Machine-learning estimates, not calculations

Compound; Theory; Remark; Result
Ta2C(01-11) [P-3m1] with a MnAs(10-10) [P63/mmc] overlayer; ML-predicted r2SCAN+rVV10; -; work per unit area to separate the interface into two free surfaces 2.57 J m-2
TiSe2(0001) [P-3m1] with an IrGe4(0001) [P3121] overlayer; ML-predicted r2SCAN+rVV10; -; work per unit area to separate the interface into two free surfaces 1.01 J m-2
RbLaS2(0001) [R-3m] with a K(100) [Im-3m] overlayer; ML-predicted r2SCAN+rVV10; this method failed a lab check: work of separation; work per unit area to separate the interface into two free surfaces 0.47 J m-2
PbBr2(100) [Pnma] with a PtCoO2(0001) [R-3m] overlayer; ML-predicted r2SCAN+rVV10; this method failed a lab check: work of separation; work per unit area to separate the interface into two free surfaces 1.68 J m-2
FeNi(100) [P4/mmm] with a Nb3Al2C(110) [P4132] overlayer; ML-predicted r2SCAN+rVV10; -; work per unit area to separate the interface into two free surfaces 3.89 J m-2
Y2GeO5(10-1) [C2/c] with a ZnF2(110) [P42/mnm] overlayer; ML-predicted r2SCAN+rVV10; -; work per unit area to separate the interface into two free surfaces 1.28 J m-2
NaI(100) [Fm-3m] with a SrSe(100) [Fm-3m] overlayer; ML-predicted r2SCAN+rVV10; -; work per unit area to separate the interface into two free surfaces 0.62 J m-2
Pnma Co2Si(001) on P63/m Ti3Se4(10-10); ML-predicted r2SCAN+rVV10; -; work per unit area to separate the interface into two free surfaces 2.45 J m-2
Cmcm YSi(010) on P6/mmm YbSi2(10-11); ML-predicted r2SCAN+rVV10; -; work per unit area to separate the interface into two free surfaces 1.8 J m-2
CaCl2(100) [Pnnm] with a CaMg2Bi2(0001) [P-3m1] overlayer; ML-predicted r2SCAN+rVV10; -; work per unit area to separate the interface into two free surfaces 0.39 J m-2
TiSi-terminated Ti5Si3(10−11) with a Co(0001) overlayer; ML-predicted r2SCAN+rVV10; this method has passed no lab check, and failed one on pairs that react; reversible work per unit area to separate the interface into two free surfaces 3.75 J m-2
I4/mmm HfH2(101) on P63/mmc Zr2InN(0001); ML-predicted r2SCAN+rVV10; -; work per unit area to separate the interface into two free surfaces 3.49 J m-2
Ta3N5(110) [Cmcm] with a ZrW2(100) [Fd-3m] overlayer; ML-predicted r2SCAN+rVV10; this method failed a lab check: work of separation; work per unit area to separate the interface into two free surfaces 3.51 J m-2
Ti-terminated Ti5Si3(10−11) with a V(110) overlayer; ML-predicted r2SCAN+rVV10; this method has passed no lab check, and failed one on pairs that react; reversible work per unit area to separate the interface into two free surfaces 4.17 J m-2
Ni2Si(001) [Pnma] with a CaAg(001) [Cmcm] overlayer; ML-predicted r2SCAN+rVV10; -; work per unit area to separate the interface into two free surfaces 2.45 J m-2
polar orthorhombic hafnia-type HfO2(110) with a Pt(111) overlayer; ML-predicted r2SCAN+rVV10; this method failed a lab check: a work of adhesion's change between two substrates; reversible work per unit area to separate the interface into two free surfaces 1.7 J m-2
I4/mmm Pt2Si(112) on R-3m KTbS2(10-14); ML-predicted r2SCAN+rVV10; this method failed a lab check: work of separation; work per unit area to separate the interface into two free surfaces 1.07 J m-2
MoB2(10−14) with a Zr(0001) overlayer; ML-predicted r2SCAN+rVV10; this method has passed no lab check, and failed one on pairs that react; reversible work per unit area to separate the interface into two free surfaces 4.7 J m-2
TaN(10-10) [P-6m2] with a MgPd(111) [Pm-3m] overlayer; ML-predicted r2SCAN+rVV10; -; work per unit area to separate the interface into two free surfaces 1.86 J m-2
Fd-3m Bi2Ru2O7(110) on I4/m Nb5Te4(100); ML-predicted r2SCAN+rVV10; -; work per unit area to separate the interface into two free surfaces 1.41 J m-2
WN(10-12) [P-6m2] with a ThTe(110) [Pm-3m] overlayer; ML-predicted r2SCAN+rVV10; -; work per unit area to separate the interface into two free surfaces 2.9 J m-2
Ta2O5(110) [C2/c] with a GaF3(01-12) [R-3c] overlayer; ML-predicted r2SCAN+rVV10; -; work per unit area to separate the interface into two free surfaces 0.69 J m-2
N-terminated Ta2N(11−21) with a Hf(0001) overlayer; ML-predicted r2SCAN+rVV10; this method has passed no lab check, and failed one on pairs that react; reversible work per unit area to separate the interface into two free surfaces 4.47 J m-2
ZrN(100) [Fm-3m] with a Hf3Si2(100) [P4/mbm] overlayer; ML-predicted r2SCAN+rVV10; -; work per unit area to separate the interface into two free surfaces 2.71 J m-2
Hf(0001) [P63/mmc] with a Ti2AlC(0001) [P63/mmc] overlayer; ML-predicted r2SCAN+rVV10; -; work per unit area to separate the interface into two free surfaces 4.36 J m-2
RuO2(101) with a Mo(110) overlayer; ML-predicted r2SCAN+rVV10; this method has passed no lab check, and failed one on pairs that react; reversible work per unit area to separate the interface into two free surfaces 4.5 J m-2
TiH2(101) [I4/mmm] with a Zr(10-10) [P63/mmc] overlayer; ML-predicted r2SCAN+rVV10; -; work per unit area to separate the interface into two free surfaces 2.99 J m-2
Ti(0001) on In2O3(11−20) (corundum structure); ML-predicted r2SCAN+rVV10; this method failed a lab check: a work of adhesion's change between two substrates; reversible work per unit area to separate the interface into two free surfaces 5.47 J m-2
ZnGa2Se4(100) [I-4] with a Cu(100) [Fm-3m] overlayer; ML-predicted r2SCAN+rVV10; this method failed a lab check: work of separation; work per unit area to separate the interface into two free surfaces 0.96 J m-2
CaMg2As2(10-11) [P-3m1] with a CrSb(10-10) [P63/mmc] overlayer; ML-predicted r2SCAN+rVV10; this method failed a lab check: work of separation; work per unit area to separate the interface into two free surfaces 0.52 J m-2
BaCu2O2(101) [I41/amd] with a CuAu(001) [P4/mmm] overlayer; ML-predicted r2SCAN+rVV10; this method failed a lab check: work of separation; work per unit area to separate the interface into two free surfaces 1.38 J m-2
I4/mcm Fe2B(211) on Cmc21 BaMgF4(010); ML-predicted r2SCAN+rVV10; this method failed a lab check: work of separation; work per unit area to separate the interface into two free surfaces 0.43 J m-2